At the ML-r2SCAN level, IrTa in contact with Al₂O₃, with 4.5 interfacial O atoms per nm² (remark: a learned potential made the glass; this method failed a lab check) shows a Φm,eff of 4.7 eV.
According to ML-r2SCAN, Sr3Si on amorphous Al2O3 (remark: a learned potential made the glass; this method failed a lab check) has a Φm,eff of 3.2 eV.